Machine-learning estimates for possibly hypothetical materials (not simulated directly).

[ML-r2SCAN] Ca4Lu2Mn3Hf9 (C2): bulk modulus = 54 GPa
[ML-r2SCAN+rVV10] osmium(0001) in contact with rock salt-type barium oxide (001) (remark: this method failed a lab check): work of separation = 0.98 J/m²
[ML-r2SCAN+rVV10] (010)-oriented LiH17C13N5O8 surface (P2_1/c, no. 14), from the bulk band edges: ionization potential = 5.74 eV
[ML-r2SCAN+rVV10] a-Hf0.44Ta0.3W0.26O2.41 (remark: a learned potential made the glass): Young's modulus = 81 GPa
[ML-r2SCAN+rVV10] GeSSe3Zr (Cmc2_1, no. 36), T/K = 300: isotopically pure lattice thermal conductivity = 7.5 W/(m K)
[ML-r2SCAN] IrP3Si5 (P1, no. 1): bulk modulus = 130 GPa
[ML-r2SCAN+rVV10] Au2F8Sb (C2/m, no. 12) (remark: without LO-TO splitting): top optical phonon = 668 cm⁻¹
[ML-r2SCAN+rVV10] amorphous Ti31Fe27Si26Zr16 oxide (remark: a learned potential made the glass): density = 3.93 g/cm³